Neural-network predictions for possibly hypothetical materials (not calculations):

| Compound | Symmetry | Theory | Ratio of absorption cross-section to particle volume for a small sphere suspended in water at wavelengths of 400 to 700 nm [μm²/μm³] |
|---|---|---|---|
| TaHf5Pt2 | P-4m2 | ML-DFT (r2SCAN) | 13.6 |
| Sr3Pd2P4 | C2/m | ML-DFT (r2SCAN) | 13.5 |
| Zr6Sc2TiAl2Fe2 | R3m | ML-DFT (r2SCAN) | 12.7 |
| Lu2Rh9B6 | P6/mmm | ML-DFT (r2SCAN) | 16.5 |
| SrPd2As | Pmmn | ML-DFT (r2SCAN) | 21.0 |
| Sc2Ni2Cu | C2/c | ML-DFT (r2SCAN) | 15.5 |
| YNiC4 | I4/mmm | ML-DFT (r2SCAN) | 28.0 |
| La2Pd4AuZn3 | P-4m2 | ML-DFT (r2SCAN) | 21.9 |
| Sr2RhPd3Si4 | P-4m2 | ML-DFT (r2SCAN) | 31.1 |
| Li4Ag3Cl10 | I4/mmm | ML-r2SCAN+rVV10 | 9.8 |
| MgRhGa2 | Cmcm | ML-DFT (r2SCAN) | 19.9 |
| Hf3Sc5Ti5Ir10Rh2 | P-3m1 | ML-DFT (r2SCAN) | 11.6 |